crystal & space group & system & theory & remark & result \\
\hline
fluorite-type NiSi$_2$ (110)–Pd (001) interface & - & - & ML-r2SCAN+rVV10 & this method failed a lab check & ideal work of separation (W$_{sep}$) 4.27 J m-2 \\
trigonal AgS$_2$Y & No. 156 & - & ML-HSE06 & - & predicted E$_{gap}$ 2.99 eV \\
In$_{0.375}$Al$_{0.625}$As$_{0.25}$P$_{0.75}$–In$_{0.75}$Ga$_{0.25}$As$_{0.875}$P$_{0.125}$ heterointerface, coherently strained to (001)-oriented GaAs & - & - & ML-HSE06+SOC & this method failed a lab check & valence band offset of In$_{0.375}$Al$_{0.625}$As$_{0.25}$P$_{0.75}$ with respect to In$_{0.75}$Ga$_{0.25}$As$_{0.875}$P$_{0.125}$ -0.83 eV \\
tetragonal GaLiTe$_2$ & No. 140 & (100) surface, from the bulk band edges & ML-HSE06 & - & IP 5.89 eV \\
TbSiGeH2 & P63/mmc & - & ML-r2SCAN & - & intrinsic resistivity at 300 K 22.5 μΩ cm \\
a-Si-Al-Sr-O-N (cation ratio Si:Al:Sr = 76:18:6, N/(N+O) = 0.43) & - & - & ML-r2SCAN+rVV10 & a learned potential made the glass & E 142 GPa \\
cubic MoSi & No. 198 & - & ML-r2SCAN+rVV10 & - & predicted E$_{gap}$ 0.00 eV \\
cubic Al$_2$CrMoO$_6$ & No. 215 & - & ML-r2SCAN+U & - & conduction-band effective mass 3.4 m_e \\
amorphous As25Sn11Se64 & - & - & ML-r2SCAN+rVV10 & a learned potential made the glass & ρ 4.60 g/cm³ \\
orthorhombic P$_6$Tb$_5$Ti$_6$ & No. 38 & - & ML-r2SCAN & - & intrinsic resistivity at 300 K 96 μΩ cm \\
a-Si–Te–S (50 at.% Si, 14 at.% Te and 36 at.% S) & - & - & ML-r2SCAN+rVV10 & a learned potential made the glass & ρ 2.65 g/cm³ \\
tetragonal Ba$_2$BiCu$_2$Pd$_5$ & No. 127 & - & ML-r2SCAN & - & ΔH$_f$ -0.38 eV atom⁻¹ \\